Task: estimate the ML-r2SCAN+rVV10 shifted to the HSE06 gap result for orthorhombic K2LiH12N5 (#20).
Answer: real part of the complex refractive index at 589 nm 1.60

Task: estimate the ML-r2SCAN shifted to the HSE06 gap result for BaScZn2NiF12 (P4/mnc).
Answer: real part of the complex refractive index at 589 nm 1.67

Q: What does ML-r2SCAN shifted to the HSE06 gap give for hexagonal Ba3P2F4 (#186)?
A: The real part of the complex refractive index at 589 nm is 2.42.

Task: estimate the ML-r2SCAN shifted to the HSE06 gap result for Sr6Mg5Al2Si11O36 (P1).
Answer: real part of the complex refractive index at 589 nm 1.66

Task: estimate the ML-r2SCAN shifted to the HSE06 gap result for cubic Ba2TiSnF12 (#225).
Answer: real part of the complex refractive index at 589 nm 1.44

Q: What does ML-r2SCAN shifted to the HSE06 gap give for orthorhombic Ba4AlTaO8 (#65)?
A: The real part of the complex refractive index at 589 nm is 2.02.

Q: What does ML-r2SCAN shifted to the HSE06 gap give for hexagonal Y2AsAuO4 (#187)?
A: The real part of the complex refractive index at 589 nm is 2.29.

Task: estimate the ML-r2SCAN+U shifted to the HSE06 gap result for triclinic Zn2MnSbO6 (#1).
Answer: real part of the complex refractive index at 589 nm 2.15

Q: What does ML-r2SCAN shifted to the HSE06 gap give for cubic ScS2 (#196)?
A: The real part of the complex refractive index at 589 nm is 3.04.

Task: estimate the ML-r2SCAN shifted to the HSE06 gap result for trigonal TlCuZnF6 (#149).
Answer: real part of the complex refractive index at 589 nm 1.67

Q: What does ML-r2SCAN+rVV10 shifted to the HSE06 gap give for monoclinic FrNbCl6 (#15)?
A: The real part of the complex refractive index at 589 nm is 2.14.

Task: estimate the ML-r2SCAN shifted to the HSE06 gap result for KNaAgSb3O7 (C2).
Answer: real part of the complex refractive index at 589 nm 2.07

Task: estimate the ML-r2SCAN+U shifted to the HSE06 gap result for triclinic LiFeB2O5 (#2).
Answer: real part of the complex refractive index at 589 nm 1.81

Task: estimate the ML-r2SCAN+rVV10 shifted to the HSE06 gap result for Sr2CaP4 (Fdd2).
Answer: real part of the complex refractive index at 589 nm 3.55

Q: What does ML-r2SCAN+rVV10 shifted to the HSE06 gap give for rhombohedral MgSi4C4O (#160)?
A: The real part of the complex refractive index at 589 nm is 2.46.

Q: What does ML-r2SCAN+U+rVV10 shifted to the HSE06 gap give for orthorhombic cesium manganese iodide (#62)?
A: The real part of the complex refractive index at 589 nm is 2.09.

Q: What does ML-r2SCAN+rVV10 shifted to the HSE06 gap give for BiAlPb2S5 (Cmc21)?
A: The real part of the complex refractive index at 589 nm is 3.37.

Q: What does ML-r2SCAN shifted to the HSE06 gap give for orthorhombic cesium orthovanadate (#44)?
A: The real part of the complex refractive index at 589 nm is 1.80.

Task: estimate the ML-r2SCAN+U+rVV10 shifted to the HSE06 gap result for cubic K2FeNpO6 (#225).
Answer: real part of the complex refractive index at 589 nm 2.45

Task: estimate the ML-r2SCAN+rVV10 shifted to the HSE06 gap result for Cs2Li2PaS4 (P1).
Answer: real part of the complex refractive index at 589 nm 2.10

Q: What does ML-r2SCAN+U shifted to the HSE06 gap give for CaO(SeO4) (Pnma)?
A: The real part of the complex refractive index at 589 nm is 1.64.

Q: What does ML-r2SCAN+rVV10 shifted to the HSE06 gap give for monoclinic Co10H12Cl2O6S2 (#14)?
A: The real part of the complex refractive index at 589 nm is 2.21.

Task: estimate the ML-r2SCAN shifted to the HSE06 gap with spin–orbit coupling result for tetragonal ordered Na1.5Li1.5SbS3 (#139).
Answer: real part of the complex refractive index at 589 nm 2.92

Q: What does ML-r2SCAN+U shifted to the HSE06 gap give for Mn3Al2Si3O12 (Ia-3d)?
A: The real part of the complex refractive index at 589 nm is 1.78.

Task: estimate the ML-r2SCAN shifted to the HSE06 gap result for Ra2BaWO6 (Fm-3m).
Answer: real part of the complex refractive index at 589 nm 2.10

Q: What does ML-r2SCAN+U+rVV10 shifted to the HSE06 gap give for cubic KCd2MoCl8 (#216)?
A: The real part of the complex refractive index at 589 nm is 1.87.

Task: estimate the ML-r2SCAN shifted to the HSE06 gap result for monoclinic CsGd2F7 (#5).
Answer: real part of the complex refractive index at 589 nm 1.50

Task: estimate the ML-r2SCAN shifted to the HSE06 gap with spin–orbit coupling result for cubic Rb2TlSbF6 (#225).
Answer: real part of the complex refractive index at 589 nm 1.74

Task: estimate the ML-r2SCAN+rVV10 shifted to the HSE06 gap result for triclinic C8H12F6N4O6Te2Zn (#2).
Answer: real part of the complex refractive index at 589 nm 1.72

Task: estimate the ML-r2SCAN shifted to the HSE06 gap result for tetragonal Ta2Co2GaP (#122).
Answer: real part of the complex refractive index at 589 nm 5.67

Task: estimate the ML-r2SCAN+rVV10 shifted to the HSE06 gap result for triclinic ordered Rb0.5Na0.25Li0.25GaCl4 (#2).
Answer: real part of the complex refractive index at 589 nm 1.70

Q: What does ML-r2SCAN shifted to the HSE06 gap give for hexagonal cadmium metaniobate (#176)?
A: The real part of the complex refractive index at 589 nm is 2.21.